Estimated by a model fitted to DFT

Calculations on Y on Hf's site next to interstitial vanadium (V, which isn't a vacancy) in monoclinic HfO2 (P21/c) with estimated HSE yield a pairing energy for neutral defects (positive means attraction) of 4 eV.